Surrogate-model predictions

ML-r²SCAN and r²SCAN+rVV10 run on Ba3CaSnSe5 (I4, No. 79) finished: ionic part of the relative permittivity = 16.9
ML-HSE06 run on LiCoO3 (P-1, No. 2) finished: estimated energy gap including spin-orbit interaction = 2.42 eV
ML-r²SCAN run on V10Co3Bi2N5 (Cmmm, No. 65) finished: zero-point energy correction = 54.4 meV/atom
ML-r²SCAN run on VCr3B4C4 (Pm) finished: cohesion energy = 6.07 eV per atom
ML-r²SCAN shifted to the HSE06 gap run on Sn3U(PO4)6 (R3) finished: 589 nm refractive index = 1.67
ML-r²SCAN run on Ca2Pd4InSi3 (P-4m2, No. 115) finished: R at λ = 550 nm = 67.0 %
ML-r²SCAN with HSE06 band edges run on MgGeAs2 (I-42d), Mn on Mg's site, in the growth that favours it most (remark: further charges may be stable) finished: formation energy (charge 0, Fermi level at VBM) = 0.16 eV
ML-r²SCAN+U run on Ca2ScAl4WO12 (C2/m, No. 12) finished: vibrational contribution to the free energy at 200 K = 71.1 meV/atom
ML-r²SCAN+rVV10 shifted to the HSE06 gap run on LaB3S6 (R3m, No. 160) finished: Δn (long-wavelength limit) = 0.202
ML-r²SCAN run on Ti5AlInGa2Ni6Au (I4/mmm, No. 139) finished: figure of merit ρλ along the optimal transport axis = 14.7 ×10⁻¹⁶ Ω m²
ML-r²SCAN run on Nb2Ni3AlAs4 (P-4m2, No. 115) finished: spin polarisation of the current = 0 %
ML-r²SCAN+U run on BaMn2(Co2O7)2 (P-1, No. 2) finished: Debye temp. (from avg. phonon frequency) = 826 K
ML-r²SCAN+rVV10 with HSE06 band edges run on R-3m Bi3Se4(0001) on F-43m YPtSb(100) (remark: this method failed a lab check) finished: p-type Schottky barrier = -0.15 eV
ML-r²SCAN+rVV10 run on a-WO3-SiO2-P2O5 (molar ratio 52.5:35.8:11.7) (remark: a learned potential made the glass) finished: cation coordination number (mean) = 4.59
ML-r²SCAN run on HfZn2 (Cmcm, No. 63) finished: largest principal plasma frequency = 5.23 eV
ML-r²SCAN run on Zr3Rh8Cu (R3m, No. 160) finished: volume-normalized absorption cross section of a small nanosphere in water (700–1350 nm) = 3.02 μm²/μm³